O9Pd3Rb2Ti in P63/m, (10-10)-oriented surface, from the bulk band edges by ML-r²SCAN => valence band maximum below the vacuum level 5.12 eV
Ga18Li9P8Ru6Zn3 in R3 by ML-r²SCAN+rVV10 => modulus of rigidity 57 GPa
CsLiTe3 in C2/c by ML-r²SCAN => E_form -0.80 eV atom⁻¹
LiGeO2 in P-1, temperature: 300 by ML-r²SCAN => direction-averaged phonon thermal conductivity of the isotopically pure crystal at room temperature from the Boltzmann transport equation with r2SCAN 5.2 W/(m·K)
InIrO6Te in P321 by ML-r²SCAN => bulk modulus B0 178 GPa
F7Na3Pt in P42/m by ML-HSE => optical permittivity ε_opt 2.14
Be35NbO36 in P1 by ML-HSE => optical permittivity ε_opt 3.05
MgRh in Pnma by ML-r²SCAN => modulus of rigidity 50 GPa
Cu4Ir3RhTiZr3 in R-3m, (10-11)-oriented surface by ML-GGA-PBEsol => surface formation energy 2.10 J/m2
Ce2NaS6Tl3 in C2/m, (001)-oriented surface by ML-r²SCAN+rVV10 => surface formation energy 0.34 J/m2
ordered SrS0.5Te0.5 in P4/nmm by ML-r²SCAN => modulus of rigidity 24.0 GPa
InMg2N4Sb in Pmn21, Cr_Mg center by ML-r²SCAN with HSE06 band edges (remark: further charges may be stable) => ε(-1/0) − Ev 2.60 eV